Estimated by a model fitted to DFT

Within ML-estimated HSE06, the nearest-neighbour configuration of Re at a site normally held by In and the Si_Ga substitutional defect in CuAu-I ordered InGaAs2 in P-4m2 (an ordered alloy) is found to have a binding energy (positive if they attract) (Re_In(+1) + Si_Ga(+1) → Re_In–Si_Ga(+2)) of -0.27 eV.
Within estimated HSE06, lanthanum substituting for zinc next to a hydrogen atom at an interstitial site in zinc-blende ZnSe in F-43m is found to have an energy lowering upon pairing, La_Zn(+1) + H_i(+1) → La_Zn–H_i(+2) of -0.17 eV.
The P-on-Sb substitution and a vacant Ga site side by side in zinc-blende GaSb was studied in surrogate HSE06, where its energy released by the reaction P_Sb(0) + v_Ga(-3) → P_Sb–v_Ga(-3) equals 0.13 eV.
Within surrogate HSE06, the Cl_O-Cu_i complex in α-Al2O3 in R-3c is found to have a binding energy of the pair in charge state -2 of 0.85 eV.
Iodine at an oxygen site next to substitutional tin on the hafnium sublattice in monoclinic HfO2 was studied in estimated HSE06, where its binding energy, neutral complex from neutral partners equals 1.26 eV.
F on Si's site next to Li on C's site in 4H-SiC in P63mc was studied in estimated HSE06, where its fixed-charge binding energy (q = +1) equals 4.26 eV.
The Sr_Ga-N_i pair in wurtzite GaN was studied in estimated HSE06, where its binding energy when E_F lies at mid-gap equals 0.8 eV.
The 1NN complex of Ba substituting for Si with B at a site normally held by Si in diamond cubic Si in Fd-3m was studied in ML-predicted HSE06, where its binding energy of the pair in charge state -1 equals 0.94 eV.
In on the Ge sublattice adjacent to one Ba atom in place of a host Ge atom in rutile GeO2 in P42/mnm was studied in surrogate HSE06, where its binding energy (positive if they attract) (Ba_Ge(-1) + In_Ge(-1) → Ba_Ge–In_Ge(-2)) equals -0.05 eV.
A nearest-neighbor pair of N on the O site and substitutional In on the Sc sublattice in cubic Sc2O3 was studied in surrogate HSE06, where its binding energy (attraction positive) for In_Sc(0) + N_O(+2) → In_Sc–N_O(+2) equals 0.2 eV.
Al substituting for Mg as a nearest neighbour of the I-on-O substitution in MgO in Fm-3m was studied in surrogate HSE06, where its pair binding energy for a Fermi level at mid-gap equals -0.1 eV.
The nearest-neighbour configuration of Se at a site normally held by Te and P occupying one Te site in zinc-blende CdTe in F-43m was studied in ML-estimated HSE06, where its binding energy (positive if they attract) (P_Te(-1) + Se_Te(0) → P_Te–Se_Te(-1)) equals 0.07 eV.
Within ML-estimated HSE06, substitutional C on the O site as a nearest neighbour of In on the Zr sublattice in monoclinic ZrO2 is found to have a complex binding energy for total charge +3 of 1.57 eV.
A Cr interstitial next to interstitial Li in diamond-cubic Ge in Fd-3m was studied in ML-estimated HSE06, where its binding energy (attraction positive) for Cr_i(+1) + Li_i(+1) → Cr_i–Li_i(+2) equals 0.02 eV.
A nearest-neighbor pair of a H interstitial and Sn on the Al site in wurtzite AlN in P63mc was studied in surrogate HSE06, where its charge-conserving binding energy for Sn_Al(+1) + H_i(+1) → Sn_Al–H_i(+2) equals -0.52 eV.
Substitutional Ga on the Mo site and an empty S lattice site side by side in bulk 2H-MoS2 was studied in ML-predicted HSE06, where its defect-pair binding energy for Ga_Mo(-1) + v_S(0) → Ga_Mo–v_S(-1) equals 0.85 eV.
Iron replacing a strontium atom paired with an oxygen vacancy in tetragonal SrTiO3 in I4/mcm was studied in ML-estimated HSE06, where its binding energy in the neutral charge state equals 0.69 eV.
A complex of Ca in place of one Si atom and Sn replacing a Si atom in α-quartz SiO2 was studied in surrogate HSE06, where its binding energy of the pair in charge state +2 equals 0.56 eV.
The Si_Sn-Cu_i pair in rutile SnO2 in P42/mnm was studied in ML-estimated HSE06, where its neutral binding energy equals 0.68 eV.
Sn on In's site next to interstitial Li in InGaZnO4 in P2/m (an ordered alloy) was studied in surrogate HSE06, where its charge-conserving binding energy for Sn_In(+1) + Li_i(+1) → Sn_In–Li_i(+2) equals -0.39 eV.
S replacing an O atom beside K in place of one Zr atom in zircon (ZrSiO4) was studied in ML-predicted HSE06, where its binding energy (positive if they attract) (K_Zr(-1) + S_O(0) → K_Zr–S_O(-1)) equals 2.46 eV.
Within estimated HSE06, I on O's site next to Sc on In's site in bixbyite In2O3 is found to have a binding energy for all-neutral constituents of 0.26 eV.
Within estimated HSE06, indium at a tungsten site next to antimony substituting for tungsten in 2H-WSe2 is found to have an equilibrium binding energy at the valence band's top of 0.18 eV.
Ge on Al's site next to Nb on La's site in rhombohedral LaAlO3 in R-3c was studied in estimated HSE06, where its charge-conserving binding energy for Ge_Al(+1) + Nb_La(+2) → Ge_Al–Nb_La(+3) equals -0.1 eV.
Within ML-predicted HSE06, Ge on the La sublattice directly beside the Ag-on-La substitution in hexagonal La2O3 is found to have a defect-pair binding energy for Ag_La(0) + Ge_La(+1) → Ag_La–Ge_La(+1) of 0.55 eV.
Within surrogate HSE06, the C_O substitutional defect directly beside the N_O substitutional defect in wurtzite BeO is found to have a stabilization energy of the pair in C_O(0) + N_O(-1) → C_O–N_O(-1) of 0.81 eV.
The La_Al-O_i pair in zinc-blende AlAs in F-43m was studied in ML-estimated HSE06, where its pair binding energy for a Fermi level at the conduction band's bottom equals 0.29 eV.
Sc on In's site next to Sr on In's site in zinc-blende InP in F-43m was studied in ML-estimated HSE06, where its binding energy (positive if they attract) (Fermi level at mid-gap) equals 0.03 eV.
Within ML-estimated HSE06, the Mg_B substitutional defect and the V_B defect on neighbouring sites in h-BN in P63/mmc is found to have a binding energy of the complex formed via Mg_B(-1) + v_B(-2) → Mg_B–v_B(-3) of 0.4 eV.
Ni at an interstitial site next to substitutional Hf on the Ga site in β-Ga2O3 in C2/m was studied in ML-estimated HSE06, where its energy lowering upon pairing, Hf_Ga(+1) + Ni_i(0) → Hf_Ga–Ni_i(+1) equals 0.05 eV.
Within surrogate HSE06, Se on As's site next to interstitial Cr in zinc-blende GaAs is found to have a neutral binding energy of 0.22 eV.
Within ML-estimated HSE06, the Si_Sn-Cl_i complex in α-SnO is found to have an energy lowering upon pairing, Si_Sn(0) + Cl_i(-1) → Si_Sn–Cl_i(-1) of 0.32 eV.